Output of a DFT surrogate:

1. Ca2ZnTe3 [Cc], Zn on Te's site: ML-DD-RSH-CAM (remark: further charges may be stable) ε(0/+1) − E_v 1.92 eV
2. Ca3GaN3 [Cmcm], interstitial N: ML-HSE (remark: further charges may be stable) ε(0/+1) − E_v 0.92 eV
3. RhSbSe [P2_13], point defect N_Se: ML-r2SCAN with HSE06 band edges (remark: further charges may be stable) ε(0/+1) − E_v 0.23 eV
4. TiO2 [P2_1/c], point defect Ta_Ti: ML-HSE (remark: further charges may be stable) ε(0/+1) − E_v 3.42 eV